# Predictions of a model fitted to DFT for possibly hypothetical materials (not simulated directly)

[ML-r2SCAN+U] Li5Mn9CO20 (space group P-1), neutral O vacancy, O-rich: defect formation enthalpy ΔHf = 2.27 eV
[ML-r2SCAN+rVV10] CaAl2Te2S2 (space group R-3m, No. 166) (remark: without LO-TO splitting): top zone-centre optical mode = 548 cm^-1
[ML-HSE06+SOC] CdTe/Zn0.0625Cd0.9375Se0.125Te0.875 on CdTe(110) (remark: this method failed a lab check): valence band offset ΔEv (positive if lower in Zn0.0625Cd0.9375Se0.125Te0.875) = 0.02 eV
[ML-DFT-HSE06] KH3S2O6 (space group P21/c, No. 14): high-frequency dielectric constant = 2.29
[ML-r2SCAN+rVV10] InSbTe2 (space group P4/mmm): predicted energy band gap = 0.00 eV
[ML-r2SCAN+rVV10 with HSE06 band edges] Co2AlSi2(01-11) deposited on WSe2(0001) (remark: this method failed a lab check): φBn = 0.64 eV
[ML-r2SCAN+U] V3AlO6 (space group Ia-3, No. 206): bulk elastic modulus = 221 GPa
[ML-HSE06+SOC] InxAl1−xP (x = 0.6875)/GaAs1−xSbx (x = 0.6875) interface grown on GaSb(001) (remark: this method failed a lab check): valence band offset ΔEv (positive if lower in GaAs0.3125Sb0.6875) = -0.79 eV
[ML-r2SCAN with HSE06's shift] amorphous Al0.75Hf0.14Sr0.11O1.515 (remark: a learned potential made the glass; this method failed a lab check): predicted Tauc gap energy ET = 5.83 eV
[ML-r2SCAN+rVV10] RbIBr2 (space group P-62m), (20-21) surface: E_surf = 0.20 J/m²
[ML-r2SCAN+rVV10] Y2CdS4 (space group Fd-3m, No. 227) (remark: without LO-TO splitting): top zone-centre optical mode = 340 cm^-1
[ML-r2SCAN+rVV10 with HSE06 band edges] TaN(10-10) (P-62m) deposited on InSe(0001) (P63/mmc) (remark: this method failed a lab check): φBn = 0.39 eV
[ML-r2SCANh] sodium orthogermanate (space group P-1, No. 2): predicted energy band gap = 4.54 eV
[ML-DFT-r2SCAN] CrAg5 (space group Cmmm): G = 35.0 GPa
[ML-r2SCAN with HSE06 band edges] SrGa2Ge2O8 (space group P21/c, No. 14), Li-on-Sr substitution (Li(Sr)), in the growth limit that most favours this defect (remark: further charges may be stable): ΔHf (EF = E_VBM + Eg/2) = 2.12 eV
[ML-DFT-HSE06] Ca4Ag2HgCd3V6O24 (space group P1, No. 1): predicted energy band gap = 3.47 eV
[ML-r2SCAN+rVV10] CaSn3F8 (space group R-3m): electron effective mass = 0.78 mₑ
[ML-DFT-r2SCAN] LiTlRa2Mg4W2O8(PO4)4 (space group C2, No. 5): E_form = -2.64 eV atom⁻¹
[ML-r2SCAN with hybrid band edges] a-Lu0.9Si0.1O1.55/SiGe interface (remark: a learned potential made the glass; this method failed a lab check): conduction band offset (CBO, Lu0.9Si0.1O1.55 relative to SiGe) = 2.27 eV
[ML-r2SCAN+rVV10] YSb15I48 (space group Cm, No. 8), (021) surface plane: E_surf = 0.16 J/m²
[ML-DFT-r2SCAN] SrLa3LuSi3O13 (space group P21), neutral Si vacancy, Si-rich: defect formation enthalpy ΔHf = 12.33 eV
[ML-DFT-r2SCAN] Ti8Co2AlC8 (space group P4/nmm, No. 129): bulk elastic modulus = 230 GPa
[ML-DFT-r2SCAN] SrB4S7 (space group Pmn21), (110) surface, from the bulk band edges: valence band maximum below the vacuum level = 5.84 eV
[ML-DFT-r2SCAN] Co2Fe2RhPtAl2 (space group P-4m2, No. 115): predicted energy band gap = 0.00 eV